# ML estimates for possibly hypothetical materials

[ML-DFT-r2SCAN] LiCdAlO3 [No. 14]: F_vib(600 K) = -33 meV atom⁻¹
[ML-DFT-r2SCAN] Sc2TeO6 [No. 150]: F_vib(600 K) = -22 meV atom⁻¹
[ML-r²SCAN+rVV10] Fe6H4CdN4S2 [No. 11]: F_vib(600 K) = -6 meV atom⁻¹
[ML-DFT-r2SCAN] CaSrMgSi2O7 [No. 4]: F_vib(600 K) = -25 meV atom⁻¹
[ML-r²SCAN+rVV10] ZnCu2TeO2 [P4/nnc]: F_vib(600 K) = -121 meV atom⁻¹
[ML-DFT-r2SCAN] Zr4Ta5NiP4 [No. 124]: F_vib(600 K) = -124 meV atom⁻¹
[ML-DFT-r2SCAN] Eu3Mg3ZnSi3Ag6O16 [P3121]: F_vib(600 K) = -74 meV atom⁻¹
[ML-r²SCAN+rVV10] Pb2ZnSe2Br2 [C2/m]: F_vib(600 K) = -252 meV atom⁻¹
[ML-r²SCAN+rVV10] CsGaSe2 [No. 122]: F_vib(600 K) = -223 meV atom⁻¹
[ML-DFT-r2SCAN] Sr12Ca3TaInO19 [No. 146]: F_vib(600 K) = -94 meV atom⁻¹
[ML-r²SCAN+rVV10] BaLaAgO2S [No. 63]: F_vib(600 K) = -150 meV atom⁻¹
[ML-r²SCAN+rVV10] CaGa2Se4 [I-4]: F_vib(600 K) = -182 meV atom⁻¹
[ML-DFT-r2SCAN] RbHf2(AsO4)3 [No. 167]: F_vib(600 K) = -59 meV atom⁻¹
[ML-r²SCAN+rVV10] K2La2Se3 [No. 166]: F_vib(600 K) = -218 meV atom⁻¹
[ML-DFT-r2SCAN] Rb3InSe3 [C2/m]: F_vib(600 K) = -256 meV atom⁻¹
[ML-DFT-r2SCAN] ScZr4S8 [No. 166]: F_vib(600 K) = -115 meV atom⁻¹